Neural-network predictions for known or invented materials

At the ML-hybrid DFT (HSE06) level, Au4SiP8 (I41/a) shows a predicted band gap of 1.25 eV.
At the ML-hybrid DFT (HSE06) level, Ca4Ti3TeO13 (R3m) shows a predicted band gap of 4.01 eV.
According to ML-hybrid DFT (HSE06), orthorhombic Li2MgH4 (Pmm2) has a predicted band gap of 4.47 eV.
According to ML-hybrid DFT (HSE06), triclinic RbNbO2F2 (P1) has a predicted band gap of 4.32 eV.
At the ML-hybrid DFT (HSE06) level, tetragonal SrRhGe (I41md) shows a predicted band gap of 0.00 eV.
At the ML-hybrid DFT (HSE06) level, tetragonal Na4ZnF6 (P4/mnc) shows a predicted band gap of 7.07 eV.
According to ML-hybrid DFT (HSE06), monoclinic KCuU2V2O12 (Pc) has a predicted band gap of 2.41 eV.
At the ML-hybrid DFT (HSE06) level, orthorhombic PdS2O5 (Pca21) shows a predicted band gap of 2.84 eV.
At the ML-hybrid DFT (HSE06) level, trigonal RbMgIrBr6 (P312) shows a predicted band gap of 3.45 eV.
According to ML-DD-r2SCANH with spin-orbit coupling, orthorhombic K2CaThO4 (Fmm2) has a predicted band gap of 6.47 eV.
At the ML-hybrid DFT (HSE06) level, Sc4PdBr5 (C2/m) shows a predicted band gap of 0.00 eV.
At the ML-HSE06+D3 level, Cs4Rb2Si3Se9 (I41md) shows a predicted band gap of 3.42 eV.
At the ML-hybrid DFT (HSE06) level, cubic Cs2AgGdBr6 (Fm-3m) shows a predicted band gap of 4.51 eV.
According to ML-hybrid DFT (HSE06), monoclinic Ag4Ni3As2O10 (C2/m) has a predicted band gap of 2.00 eV.
At the ML-hybrid DFT (HSE06) level, Bi2CuMnSe5 (Cmc21) shows a predicted band gap of 0.00 eV.
According to ML-hybrid DFT (HSE06), F3W2O4 (Cmcm) has a predicted band gap of 0.00 eV.
According to ML-hybrid DFT (HSE06), LaY4Te5 (Immm) has a predicted band gap of 0.00 eV.
According to ML-hybrid DFT (HSE06), tetragonal BaZnAsF (P4/nmm) has a predicted band gap of 0.97 eV.
According to an ML model of an optimally tuned hybrid with spin-orbit coupling, trigonal Cd2ZnTe2Se (P3m1) has a predicted band gap of 1.56 eV.
According to ML-hybrid DFT (HSE06), Rb2Tl2Se3S (P-62m) has a predicted band gap of 1.37 eV.
According to ML-hybrid DFT (HSE06), hexagonal Au2Sb3 (P63/mmc) has a predicted band gap of 0.00 eV.
At the ML-hybrid DFT (HSE06) level, monoclinic LiBeZn2GaO5 (C2) shows a predicted band gap of 4.08 eV.
According to ML-hybrid DFT (HSE06), orthorhombic Sr9Bi2Te6 (Cmcm) has a predicted band gap of 1.25 eV.
At the ML-hybrid DFT (HSE06) level, rhombohedral Ag2Mn3Cl8 (R-3m) shows a predicted band gap of 4.28 eV.